All results below come from a machine-learned surrogate that estimates what the named method would give; none is a calculation or measurement. Some random noise has been added.

In this work, the relaxed separation work (lower of the values for leaving the impurity on the film or on the substrate) for the Mo(110)-on-BaO-terminated BaTiO$_3$(001) interface carrying sulfur at an areal density of 12.6 nm^-2 (remark: not checked against measurements) at the ML-estimated r²SCAN level is about 0.30 J m⁻².
When Pd(111) on NbN(001) with nitrogen at a dose of 4.1e14 cm^-2 between them (remark: this method has passed no lab check, and failed one on pairs that react) is treated with ML-estimated r2SCAN+rVV10, the work of separation after relaxation is about 2.7 J m⁻².
The ML-estimated r²SCAN relaxed separation work for TiN(001)/LaAlO$_3$(11$\bar{2}$0) with chlorine at 2.5 atoms per nm² between film and substrate (remark: not checked against measurements) is 0.4 J m⁻².
According to ML-estimated HSE06, the trap binding energy (last interstitial only, all species neutral, positive if trapped) for a complex of one vacancy and two N on adjoining lattice sites in diamond cubic elemental silicon (#227) with one silver atom in an interstitial position attached equals about 4.0 eV.
When the defect in silicon made by adding an extra gold atom between lattice sites to the Bi4V cluster is treated with ML-estimated HSE06, the interstitial detachment energy (cost of moving the added interstitial far from the cluster, all species neutral) is 1.0 eV.
For TiAl(101) in contact with baddeleyite-structured HfO$_2$(111) across an interface containing 1.3e15 atoms/cm² of hydrogen (remark: not checked against measurements), the relaxed work of separation at the ML-estimated r²SCAN level of theory is about 0.3 J m⁻².
The relaxed work of adhesion that ML-estimated r²SCAN assigns to TiN(001)/Mo$_2$C(111) with an amount of fluorine equivalent to 0.44 ML between film and substrate (remark: not checked against measurements) is 0.9 J m⁻².
Next is an overlayer of In(101) on La-terminated La$_2$SiO$_5$(010) with chlorine impurities at 6.5e14 cm⁻² at the buried interface (remark: this method failed a lab check: a work of adhesion's change between two substrates), where ML-estimated r2SCAN+rVV10 puts the work of separation (relaxed, with the impurity staying on whichever surface gives the lower energy) at about 1.1 J m⁻².
Within the ML-estimated r2SCAN+rVV10 approximation, the work of adhesion (energy per area to part the interface into relaxed surfaces, leaving the impurity where the energy is lower) for the CuPd(110)/Sr-terminated SrVO$_3$(001) interface with hydrogen at a dose of 1.1e15 cm^-2 (remark: this method has passed no lab check, and failed one on pairs that react) takes the value 1.24 J m⁻².
Evaluating the bulk-to-interface segregation energy for the Yb/Ge(110) interface with one zinc atom in place of a host Ge atom (remark: an idealized interface) with ML-estimated r²SCAN gives -1.1 eV.
